Q: What does ML-r2SCAN meta-GGA give for the indium hafnium nitride InHf6N8 in No. 225?
A: The unscreened intraband plasma energy is 4.25 eV.

Task: estimate the ML-r2SCAN meta-GGA result for SrBa8In4 intermetallic in No. 139.
Answer: unscreened intraband plasma energy 1.53 eV

Q: What does ML-r2SCAN meta-GGA give for Li8Ta3Pd2W2 intermetallic in No. 13?
A: The unscreened intraband plasma energy is 3.37 eV.

Task: estimate the ML-r2SCAN meta-GGA result for the neodymium palladium phosphide NdPd4P4 in No. 13.
Answer: unscreened intraband plasma energy 3.17 eV

Q: What does ML-r2SCAN meta-GGA give for Mg2Sc16V13Os3 in R-3m?
A: The unscreened intraband plasma energy is 1.67 eV.

Task: estimate the ML-r2SCAN meta-GGA result for the yttrium lithium selenide YLi2Se3 in No. 147.
Answer: unscreened intraband plasma energy 2.48 eV

Task: estimate the ML-r2SCAN meta-GGA result for Sr2AgGa in Amm2.
Answer: unscreened intraband plasma energy 3.47 eV

Task: estimate the ML-r2SCAN meta-GGA result for Y7In3 intermetallic in No. 71.
Answer: unscreened intraband plasma energy 1.88 eV

Task: estimate the ML-r2SCAN meta-GGA result for Mg8RhCu2 in C2/m.
Answer: unscreened intraband plasma energy 5.77 eV

Q: What does ML-r2SCAN meta-GGA give for BaMnSe3 in Pm-3m?
A: The unscreened intraband plasma energy is 2.69 eV.

Q: What does ML-r2SCAN meta-GGA give for Ho3SnN in Pm-3m?
A: The unscreened intraband plasma energy is 4.43 eV.

Q: What does ML-r2SCAN meta-GGA give for Y3Ti4Zn5Pd21 intermetallic in No. 160?
A: The unscreened intraband plasma energy is 2.59 eV.

Task: estimate the ML-r2SCAN meta-GGA result for Mg2NiRuGe2 in Ibam.
Answer: unscreened intraband plasma energy 3.47 eV

Task: estimate the ML-r2SCAN meta-GGA result for BaMgPtAl2 in Imm2.
Answer: unscreened intraband plasma energy 4.32 eV

Q: What does ML-r²SCAN+rVV10 give for Ta4MoW2Se4S10 in No. 6?
A: The unscreened intraband plasma energy is 2.02 eV.

Q: What does ML-r2SCAN meta-GGA give for the titanium manganese gallium phosphide Ti16Mn12GaP3 in No. 193?
A: The unscreened intraband plasma energy is 1.91 eV.